Machine-learning estimates (not first-principles results).

Calculations on GaAs0.6875P0.3125/Ge on GaAs(001) with ML-HSE06 + SOC (remark: this method failed a lab check) yield a conduction band offset of Ge with respect to GaAs0.6875P0.3125 of -0.17 eV.
With ML-HSE06 + SOC, we obtain for the InxGa1−xAs (x = 0.25)/InxGa1−xP (x = 0.75) interface grown on GaAs(110) (remark: this method failed a lab check) a conduction band offset of In0.75Ga0.25P with respect to In0.25Ga0.75As of 0.19 eV.
Calculations on the GaSb/In0.75Al0.25As0.25P0.75 interface grown on GaSb(110) with ML-HSE06 + SOC (remark: this method failed a lab check) yield a conduction band offset of In0.75Al0.25As0.25P0.75 with respect to GaSb of -0.54 eV.
With ML-HSE06 + SOC, we obtain for the Al0.3125Ga0.6875As0.625Sb0.375/InxAl1−xAs (x = 0.75) interface grown on InP(110) (remark: this method failed a lab check) a conduction band offset of In0.75Al0.25As with respect to Al0.3125Ga0.6875As0.625Sb0.375 of -0.38 eV.
With ML-HSE06 + SOC, we obtain for the InAs1−xSbx (x = 0.0625)/AlAs1−xSbx (x = 0.9375) interface grown on Al0.6875Ga0.3125Sb(001) (remark: this method failed a lab check) a conduction band offset of AlAs0.0625Sb0.9375 with respect to InAs0.9375Sb0.0625 of 1.43 eV.
Calculations on the InxGa1−xAs (x = 0.5625)/InxGa1−xAs (x = 0.3125) interface grown on GaAs(001) with ML-HSE06 + SOC (remark: this method failed a lab check) yield a conduction band offset of In0.3125Ga0.6875As with respect to In0.5625Ga0.4375As of 0.11 eV.
With ML-HSE06 + SOC, we obtain for In0.5Ga0.5P/In0.375Al0.625As0.4375P0.5625 on In0.375Ga0.625As(001) (remark: this method failed a lab check) a conduction band offset of In0.375Al0.625As0.4375P0.5625 with respect to In0.5Ga0.5P of 0.13 eV.
Calculations on GaAs0.125P0.875/GaAs0.1875P0.8125 on Ge(110) with ML-HSE06 + SOC (remark: this method failed a lab check) yield a conduction band offset of GaAs0.1875P0.8125 with respect to GaAs0.125P0.875 of 0.02 eV.
Calculations on the CdS1−xSex (x = 0.8125)/Hg0.5625Cd0.4375S0.75Te0.25 interface grown on GaSb(110) with ML-HSE06 + SOC (remark: this method failed a lab check) yield a conduction band offset of Hg0.5625Cd0.4375S0.75Te0.25 with respect to CdS0.1875Se0.8125 of -0.51 eV.
Calculations on the InAs/ZnxCd1−xTe (x = 0.8125) interface grown on GaAs(001) with ML-HSE06 + SOC (remark: this method failed a lab check) yield a conduction band offset of Zn0.8125Cd0.1875Te with respect to InAs of 1.07 eV.
Calculations on the Ge/InxAl1−xP (x = 0.125) interface grown on Ge(001) with ML-HSE06 + SOC (remark: this method failed a lab check) yield a conduction band offset of In0.125Al0.875P with respect to Ge of -0.30 eV.
With ML-HSE06 + SOC, we obtain for the AlxGa1−xSb (x = 0.25)/In0.625Al0.375As0.5Sb0.5 interface grown on GaSb(001) (remark: this method failed a lab check) a conduction band offset of In0.625Al0.375As0.5Sb0.5 with respect to Al0.25Ga0.75Sb of -0.39 eV.
Calculations on the In0.3125Ga0.6875As0.4375P0.5625/GaAs1−xPx (x = 0.1875) interface grown on GaAs(001) with ML-HSE06 + SOC (remark: this method failed a lab check) yield a conduction band offset of GaAs0.8125P0.1875 with respect to In0.3125Ga0.6875As0.4375P0.5625 of 0.08 eV.
Calculations on the AlxGa1−xSb (x = 0.0625)/GaP1−xSbx (x = 0.875) interface grown on InAs0.75P0.25(001) with ML-HSE06 + SOC (remark: this method failed a lab check) yield a conduction band offset of GaP0.125Sb0.875 with respect to Al0.0625Ga0.9375Sb of -0.13 eV.
Calculations on the MgS1−xTex (x = 0.625)/CdS1−xTex (x = 0.8125) interface grown on CdTe(001) with ML-HSE06 + SOC (remark: this method failed a lab check) yield a conduction band offset of CdS0.1875Te0.8125 with respect to MgS0.375Te0.625 of -0.95 eV.
Calculations on Si0.65625Ge0.34375/Si0.15625Ge0.84375 on Si(001) with ML-HSE06 + SOC (remark: this method failed a lab check) yield a conduction band offset of Si0.15625Ge0.84375 with respect to Si0.65625Ge0.34375 of 0.21 eV.
Calculations on In0.75Al0.25P/Al0.5625Ga0.4375As on GaP(001) with ML-HSE06 + SOC (remark: this method failed a lab check) yield a conduction band offset of Al0.5625Ga0.4375As with respect to In0.75Al0.25P of 0.07 eV.
Calculations on the In0.125Al0.875As0.8125Sb0.1875/In0.5Ga0.5As0.9375P0.0625 interface grown on InP(001) with ML-HSE06 + SOC (remark: this method failed a lab check) yield a conduction band offset of In0.5Ga0.5As0.9375P0.0625 with respect to In0.125Al0.875As0.8125Sb0.1875 of -0.76 eV.
With ML-HSE06 + SOC, we obtain for the In0.25Ga0.75As0.375P0.625/In0.4375Al0.5625As0.25P0.75 interface grown on GaAs(001) (remark: this method failed a lab check) a conduction band offset of In0.4375Al0.5625As0.25P0.75 with respect to In0.25Ga0.75As0.375P0.625 of 0.06 eV.
With ML-HSE06 + SOC, we obtain for the GaAs/In0.4375Ga0.5625As0.875P0.125 interface grown on Ge(001) (remark: this method failed a lab check) a conduction band offset of In0.4375Ga0.5625As0.875P0.125 with respect to GaAs of -0.27 eV.
With ML-HSE06 + SOC, we obtain for the ZnS0.3125Se0.5625Te0.125/MgS1−xTex (x = 0.125) interface grown on GaAs(110) (remark: this method failed a lab check) a conduction band offset of MgS0.875Te0.125 with respect to ZnS0.3125Se0.5625Te0.125 of 0.57 eV.
Calculations on the In0.25Al0.0625Ga0.6875As/InxAl1−xAs (x = 0.6875) interface grown on InP(001) with ML-HSE06 + SOC (remark: this method failed a lab check) yield a conduction band offset of In0.6875Al0.3125As with respect to In0.25Al0.0625Ga0.6875As of 0.14 eV.
With ML-HSE06 + SOC, we obtain for the AlAs1−xSbx (x = 0.875)/In0.0625Al0.3125Ga0.625Sb interface grown on InAs(001) (remark: this method failed a lab check) a conduction band offset of In0.0625Al0.3125Ga0.625Sb with respect to AlAs0.125Sb0.875 of -0.11 eV.
Calculations on the Cd0.6875Mg0.3125S0.75Se0.25/HgxCd1−xSe (x = 0.1875) interface grown on AlAs0.625Sb0.375(001) with ML-HSE06 + SOC (remark: this method failed a lab check) yield a conduction band offset of Hg0.1875Cd0.8125Se with respect to Cd0.6875Mg0.3125S0.75Se0.25 of -0.70 eV.
Calculations on the In0.625Ga0.375As0.9375P0.0625/ZnxCd1−xSe (x = 0.5) interface grown on InP(001) with ML-HSE06 + SOC (remark: this method failed a lab check) yield a conduction band offset of Zn0.5Cd0.5Se with respect to In0.625Ga0.375As0.9375P0.0625 of 0.31 eV.
Calculations on the AlxGa1−xAs (x = 0.1875)/CdS interface grown on GaSb(001) with ML-HSE06 + SOC (remark: this method failed a lab check) yield a conduction band offset of CdS with respect to Al0.1875Ga0.8125As of -0.05 eV.
With ML-HSE06 + SOC, we obtain for the InxGa1−xAs (x = 0.125)/In0.125Al0.6875Ga0.1875As0.875P0.125 interface grown on GaP0.5Sb0.5(001) (remark: this method failed a lab check) a conduction band offset of In0.125Al0.6875Ga0.1875As0.875P0.125 with respect to In0.125Ga0.875As of 0.51 eV.
Calculations on the InP/HgxCd1−xS (x = 0.0625) interface grown on InP(001) with ML-HSE06 + SOC (remark: this method failed a lab check) yield a conduction band offset of Hg0.0625Cd0.9375S with respect to InP of -0.26 eV.
Calculations on the Hg0.5Mg0.5S0.5Te0.5/Al0.5Ga0.5As0.25Sb0.75 interface grown on InP0.6875Sb0.3125(001) with ML-HSE06 + SOC (remark: this method failed a lab check) yield a conduction band offset of Al0.5Ga0.5As0.25Sb0.75 with respect to Hg0.5Mg0.5S0.5Te0.5 of 0.76 eV.
Calculations on the GaAs1−xPx (x = 0.125)/Al0.1875Ga0.8125As0.5625P0.4375 interface grown on AlAs(110) with ML-HSE06 + SOC (remark: this method failed a lab check) yield a conduction band offset of Al0.1875Ga0.8125As0.5625P0.4375 with respect to GaAs0.875P0.125 of 0.22 eV.
Calculations on MgS/In0.375Ga0.625As on Ge(110) with ML-HSE06 + SOC (remark: this method failed a lab check) yield a conduction band offset of In0.375Ga0.625As with respect to MgS of -0.85 eV.
Calculations on In0.125Al0.1875Ga0.6875As0.5Sb0.5/InP on InP(001) with ML-HSE06 + SOC (remark: this method failed a lab check) yield a conduction band offset of InP with respect to In0.125Al0.1875Ga0.6875As0.5Sb0.5 of -0.29 eV.